Machine-learning estimates for possibly hypothetical materials (not calculations):

ML-r2SCAN gives MgAu on β-Ga2O3(100) an interfacial energy per unit area (γ_int) of -2.25 J/m².

ML-r2SCAN predicts that a WBi2 contact to 4H-SiC (0001) has an interfacial energy per unit area (γ_int) of 1.58 J/m².

ML-r2SCAN gives a MoP contact to InGaAs2 (001) an interfacial energy per unit area (γ_int) of 1.37 J/m².

ML-r2SCAN gives a Sc2Pt contact to Ge (110) an interfacial energy per unit area (γ_int) of -0.29 J/m².

ML-r2SCAN predicts that a Lu3Si5 contact to AlGaN2 (10-10) has an interfacial energy per unit area (γ_int) of 0.18 J/m².

ML-r2SCAN gives La on BP(001) an interfacial energy per unit area (γ_int) of -1.60 J/m².

ML-r2SCAN predicts that a Zr2Pd contact to 4H-SiC (0001) has an interfacial energy per unit area (γ_int) of 1.03 J/m².

ML-r2SCAN gives a V2Ga5 contact to InAs (110) an interfacial energy per unit area (γ_int) of 1.07 J/m².

ML-r2SCAN predicts that a Pt3Ga contact to Ga2AsSb (110) has an interfacial energy per unit area (γ_int) of 0.10 J/m².

ML-r2SCAN gives Sc5Si3 on Ga2AsSb(001) an interfacial energy per unit area (γ_int) of -0.31 J/m².

ML-r2SCAN predicts that Tl on AlGaN2(0001) has an interfacial energy per unit area (γ_int) of 1.60 J/m².

ML-r2SCAN predicts that an Ir2Si contact to InGaAs2 (001) has an interfacial energy per unit area (γ_int) of 1.05 J/m².

ML-r2SCAN gives a Ba contact to GaN (0001) an interfacial energy per unit area (γ_int) of 0.91 J/m².

ML-r2SCAN gives YIn on GaP(001) an interfacial energy per unit area (γ_int) of -0.87 J/m².

ML-r2SCAN predicts that ZrRuSi on GaAs(110) has an interfacial energy per unit area (γ_int) of 0.85 J/m².

ML-r2SCAN predicts that a ScH2 contact to InGaP2 (001) has an interfacial energy per unit area (γ_int) of -0.21 J/m².

ML-r2SCAN gives a NiSi2 contact to F-terminated diamond (100) an interfacial energy per unit area (γ_int) of -2.99 J/m².

ML-r2SCAN predicts that a Zr contact to diamond (110) has an interfacial energy per unit area (γ_int) of 2.31 J/m².

ML-r2SCAN predicts that a PtAl2 contact to GaAs (110) has an interfacial energy per unit area (γ_int) of 0.97 J/m².

ML-r2SCAN gives an AuSb2 contact to AlSb (110) an interfacial energy per unit area (γ_int) of 0.59 J/m².

ML-r2SCAN predicts that TaAl3 on GaP(001) has an interfacial energy per unit area (γ_int) of 1.09 J/m².

ML-r2SCAN gives a PdGe contact to 3C-SiC (110) an interfacial energy per unit area (γ_int) of 2.09 J/m².

ML-r2SCAN gives VSb2 on O-terminated diamond(110) an interfacial energy per unit area (γ_int) of -1.50 J/m².

ML-r2SCAN gives a NbGa3 contact to Si (100), with interfacial In an interfacial energy per unit area (γ_int) of 1.16 J/m².